Estimates, from a fitted model

For each compound: ML-estimated volume per atom [Å³ per atom]; ML-estimated melting temperature T_m [K]; ML-estimated heat of formation [eV/atom]
Fe2H3FO3 | 9.3 964 -1.49
B6 Cu1 F4 O7 (P$\bar{1}$, No. 2) | 10.7 825 -2.55
Al4 N4 Pt1 Rb2 | 15.2 1841 -1.16
F7 Rb1 Sc2 | 14.7 1305 -4.04
Ru$_{0.01}$Cu$_{0.99}$ | 11.8 1314 0.02
Ca1 O18 P6 Rb4 | 15.9 1096 -2.65
Ce2 Cu2 Pb1 | 24 1213 -0.41
C1 Fe1 O2 | 11.8 1141 -1.17
Gd1 Pd5 | 17.1 1923 -0.50
Ca1 F4 Rb2 | 19.6 1200 -3.49
Br2 Mo1 O8 | 15.2 491 -0.47
CePd3Al7 | 17.0 1563 -0.71
As3OSr3V | 25 1598 -1.50
Cl6 Cs2 K1 Sb1 | 34 820 -1.76
Tb5TlH7O2 | 13.5 1481 -1.33
HC$_{6}$Cl$_{5}$O | 16.5 453 -0.16
Ho3Zn2Si2O8F5 | 11.7 1642 -3.47
Tb6Sb2Mo (P-62m) | 27 1762 -0.65
Er2HgSe4O12 | 15.1 1024 -1.73
Ba1 C2 Mg1 O7 Sr1 | 12.8 1389 -2.64
Co3 H6 K2 O16 Se3 | 11.9 814 -1.20
Mn1 Rh6 Sn4 | 16.6 1593 -0.53
Al1 Cd1 Sb1 Se1 | 28 1304 -0.51
Bi$_{2}$Te$_{1.82}$S$_{1.18}$ | 31 915 -0.23
Br4 N1 Re1 | 29 474 -0.25
Te$_{4}$P$_{1.2}$As$_{0.8}$O$_{13}$ | 14.1 947 -1.46
F7 Fe1 Li2 Ni1 | 10.8 1017 -2.69
Na6Te3W5O24 | 14.0 1013 -2.00
Cu1 F4 H12 N2 O2 | 8.2 435 -1.06
Cr2 Li1 O7 Rb1 | 15.7 733 -1.93
B18 Ba2 Ge6 Mn3 | 11.0 1819 -0.28
Dy2 Te4 Zn1 | 32 1479 -1.28